Estimates for ideal, clean interfaces

compound, theory, remark, work of separation per unit area [J/m²]
Pt3Te4 (0001)/Ti2AlC (0001), surrogate r2SCAN+rVV10, -, 2.7
InGaO3 (10-12)/BaAu2O4 (100), surrogate r2SCAN+rVV10, -, 1.6
P-4m2 CdZnTe2(100) [zincblende (110)] on P-43m Cu3NbS4(110), surrogate r2SCAN+rVV10, -, 0.6
ZrRh3 (111)/potassium hydride (100), surrogate r2SCAN+rVV10, this method failed a lab check: work of separation, 1.2
Ir2Si (001)/ditantalum nitride (10-10), surrogate r2SCAN+rVV10, -, 4.2
triiron aluminide (100)/tungsten disilicide (101), surrogate r2SCAN+rVV10, -, 4.1
ruthenium aluminide (100)/TbMg (100), surrogate r2SCAN+rVV10, -, 4.3
Ni3Sn4 (001)/Pd3Sn (100), surrogate r2SCAN+rVV10, -, 3.6
pentatitanium trisilicide (10-10)/cobalt disilicide (110), surrogate r2SCAN+rVV10, -, 4.3
NbGa3 (101)/barium oxide (100), surrogate r2SCAN+rVV10, this method failed a lab check: work of separation, 1
lanthanum monosulfide (100)/osmium diphosphide (101), surrogate r2SCAN+rVV10, this method failed a lab check: work of separation, 2.3
iron platinum (001)/diplatinum silicide (112), surrogate r2SCAN+rVV10, -, 4
P42/mnm MoO2(100) on Pbcn BiVO4(010), surrogate r2SCAN+rVV10, this method failed a lab check: work of separation, 1.1
magnesium oxide (100)/RbHoO2 (0001), surrogate r2SCAN+rVV10, -, 0.2
nickel antimonide (10-11)/sodium (100), surrogate r2SCAN+rVV10, -, 1.2
Pm-3m TmAu(100) on P4/mbm Hf3Si2(100), surrogate r2SCAN+rVV10, -, 3.5